At the ML-r²SCAN+rVV10 level, TlReF4 [P-1] shows a predicted E$_{gap}$ with SO coupling of 1.6 eV. According to ML-r2SCAN, Ra$_3$MgHf$_2$O$_8$ [P$\bar{3}$m1] has a predicted hydrostatic deformation potential of the gap (dE_g/dlnV) of -5.1 eV. According to ML-r2SCAN, Y$_2$La$_3$Rh$_2$ [C2/m] has a Poisson's ratio of 0.31. According to ML-r²SCAN+U and HSE06, KBaScO$_3$ [Cmce] has an index of refraction of 1.8. At the ML-r2SCAN level, K$_2$IrNpO$_6$ [P2$_1$/c] shows a SOC-corrected formation energy of -2.2 eV atom⁻¹. According to ML-r²SCAN+U and HSE06, Ba$_4$Mn$_3$O$_{10}$ [Cmce] has a total integrated IR intensity of 15501 km/mol. At the ML-r²SCAN+rVV10 level, Sr$_2$AgAuRh$_2$ [P$\bar{6}$m2] shows an E-modulus of 82 GPa. At the ML-r²SCAN+rVV10 level, BaRh2Bi2 [P4/nmm] shows a root-mean-square Fermi velocity of 4.4 ×10⁵ m/s. According to ML-r2SCAN, Sr$_2$Al$_3$CdAs$_3$Se$_3$ [Pmn2$_1$] has an electron DOS effective mass of 0.4 mₑ. At the ML-r2SCAN level, Zr$_2$HfRh$_2$In$_3$ [Pmn2$_1$] shows a C$_{44}$ of 57 GPa. At the ML-r2SCAN level, YAl$_3$(BO$_3$)$_4$ [R32] shows a specific heat c$_v$ at 298 K of 0.71 J g⁻¹ K⁻¹. According to ML-r2SCAN, Li$_9$Y$_{12}$Hf$_3$ScIr$_5$ [Pmm2] has a Debye velocity of 2.1 km s⁻¹. At the ML-r²SCAN shifted to the HSE06 gap level, Ba$_2$Sc$_3$Ta$_4$RhO$_{18}$ [P1] shows a direct absorption onset at α = 10 μm⁻¹ of 4.8 eV. At the ML-r²SCAN+rVV10 level, Cs2TcO3F3 [P3m1] (at 300 K) shows a median relaxation time of heat-carrying phonons of 4 ps. According to ML-r2SCAN, Ba2MgZnRh4 [P4/mmm] has a C$_{12}$ of 46 GPa. At the ML-r2SCAN level, Co₂TmPSi [I4mm] shows a lowest plasma frequency ω$_p$ of 3.8 eV.